Output of a DFT surrogate (not first-principles results).

crystal, functional, remark, electron Schottky barrier [eV]
PtSn4 on c-BN(001), ML-r2SCAN with HSE06 band edges, this method failed a lab check, 3.26
ditantalum silicide deposited on InGaAs2 (001), ML-r2SCAN with HSE06 band edges, this method failed a lab check, -0.06
Ti3Ga deposited on N-terminated diamond (110), ML-r2SCAN with HSE06 band edges, this method failed a lab check, 2.75
NbGe2 on N-terminated diamond(001), ML-r2SCAN with HSE06 band edges, this method failed a lab check, 3.25
YRh deposited on N-terminated diamond (001), ML-r2SCAN with HSE06 band edges, this method failed a lab check, 3.53
AuSn deposited on AlGaN2 (10-10), ML-r2SCAN with HSE06 band edges, this method failed a lab check, 1.88
YAg deposited on indium phosphide (001), ML-r2SCAN with HSE06 band edges, this method failed a lab check, 0.01
Nb3Ga deposited on CdZnTe2 (110), ML-r2SCAN with HSE06 band edges, this method failed a lab check, 0.52